SrGeTeO₆ (11-20) with a NbTe₂ (20-1) overlayer | ML-r²SCAN+rVV10 | shortest distance across 2.4 Å
SrCaSn (101) with a SrCl₂ (111) overlayer | ML-r²SCAN+rVV10 | shortest distance across 2.8 Å
rhombohedral GeTe (11-20) with a Ti (0001) overlayer | ML-r²SCAN+rVV10 | shortest distance across 2.5 Å
Rb₂S (110) with a tetragonal GeO₂ (110) overlayer | ML-r²SCAN+rVV10 | shortest distance across 2.3 Å
SrCO₃ (100) with a trigonal SiO₂ (10-10) overlayer, lattice match 2 | ML-r²SCAN+rVV10 | shortest distance across 1.6 Å
ZrN (100) with a CdSnP₂ (110) overlayer | ML-r²SCAN+rVV10 | shortest distance across 2.6 Å
Pm (0001) with a MgF₂ (110) overlayer | ML-r²SCAN+rVV10 | shortest distance across 2.4 Å
P-3m1 SnS2(0001) on P21/c La2Si2O7(001) | ML-r²SCAN+rVV10 | shortest distance across 2.8 Å